Task: estimate the ML-r²SCAN result for amorphous Si82Ge18 oxynitride with 70% N (remark: a learned potential made the glass).
Answer: εs 7.8

Q: What does ML-r²SCAN give for tetragonal Ba₄IrAsO (space group No. 107)?
A: The r2SCAN-calculated ε_inf is 9.2.

Task: estimate the ML-r²SCAN with HSE06 band edges result for the point defect Gd_Sr in cubic Sr₂GaNbO₆ (space group No. 225) (at the chemical potential limit most favorable to the defect) (remark: further charges may be stable).
Answer: ΔHf (EF = E_VBM + Eg/2) -0.54 eV

Task: estimate the ML-r²SCAN with HSE06 band edges result for the MoAl₅/GaAs(100) interface (remark: this method failed a lab check).
Answer: Ec − EF at the interface 0.49 eV

Q: What does ML-r²SCAN with HSE06's shift give for In₀.₇₃Al₀.₁₉Si₀.₀₈Ox glass (remark: a learned potential made the glass; this method failed a lab check)?
A: The predicted Tauc gap energy ET is 2.59 eV.

Q: What does ML-r²SCAN+rVV10 give for In₀.₇₂Al₀.₁₁W₀.₁₁Hf₀.₀₆Ox glass (remark: a learned potential made the glass)?
A: The Young's modulus is 104 GPa.

Q: What does ML-r²SCAN give for crystalline Al3TiC4 on amorphous Al2O3 (remark: a learned potential made the glass)?
A: The work of separation W_sep without relaxation is 2.74 J/m².

Q: What does ML-r²SCAN give for hexagonal VO₂F (space group No. 176)?
A: The enthalpy of formation is -2.66 eV atom⁻¹.

Q: What does ML-r²SCAN+rVV10 give for monoclinic C₁₀H₈Br₂F₂CuN₂ (space group No. 14)?
A: The enthalpy of formation is -0.21 eV atom⁻¹.

Q: What does ML-r²SCAN with HSE06 band edges give for the Ti₂AlC/4H-SiC(0001) interface (remark: this method failed a lab check)?
A: The Ec − EF at the interface is 0.99 eV.

Q: What does ML-HSE06 + SOC give for the interface of In₀.₇₅Al₀.₂₅P with AlAs₀.₅P₀.₅, pseudomorphic on GaAs(001) (remark: this method failed a lab check)?
A: The conduction-band edge of AlAs₀.₅P₀.₅ above that of In₀.₇₅Al₀.₂₅P is -0.29 eV.

Task: estimate the ML-r²SCAN+D3 result for amorphous Ge28Ga23S49 (remark: a learned potential made the glass).
Answer: formation energy -0.37 eV atom⁻¹

Task: estimate the ML-r²SCAN with HSE06's shift result for Sn–Ge–Te–S glass (16 at.% Sn, 12 at.% Ge, 62 at.% Te and 10 at.% S) (remark: a learned potential made the glass; this method failed a lab check).
Answer: predicted Tauc gap energy ET 0.40 eV

Q: What does ML-r²SCAN give for glauberite Na₂Ca(SO₄)₂?
A: The hole effective mass is 8.7 mₑ.

Q: What does ML-r²SCAN give for the NbIr/Ge(111) interface?
A: The γ_int is 0.70 J/m².

Q: What does ML-r²SCAN give for orthorhombic BaAl₂B₂O₇ (110) (space group No. 63)?
A: The ionization energy is 6.38 eV.

Task: estimate the ML-r²SCAN with HSE06's shift result for Zr₀.₅₁W₀.₃₉Al₀.₁Ox glass (remark: a learned potential made the glass; this method failed a lab check).
Answer: predicted Tauc gap energy ET 4.23 eV

Task: estimate the ML-r²SCAN+rVV10 with HSE06 band edges result for a Cr(110)/PbWO₄(001) (scheelite type) stack.
Answer: Ec − EF at the interface 1.21 eV

Q: What does ML-r²SCAN give for V₃Be/amorphous HfO₂, with 7 O/nm² at the interface (remark: a learned potential made the glass)?
A: The work of separation W_sep without relaxation is 3.12 J/m².

Task: estimate the ML-r²SCAN result for orthorhombic Y₅RuZn₂ (space group No. 55).
Answer: plasma frequency 2.05 eV

Task: estimate the ML-r²SCAN result for Sc5Si3 on Si(001), with segregated Sc.
Answer: γ_int 0.52 J/m²

Task: estimate the ML-HSE result for cubic Bi₂Pt₂O₇ (311) (space group No. 227) (from the bulk band edges).
Answer: ionization energy 5.77 eV

Q: What does ML-HSE give for GaNb3(PO4)6 (space group R3)?
A: The predicted band-gap energy is 4.67 eV.

Task: estimate the ML-r²SCAN result for Dy4Ge9O24 (space group C2/c) (remark: without LO-TO splitting).
Answer: ω_max(Γ) 905 cm-1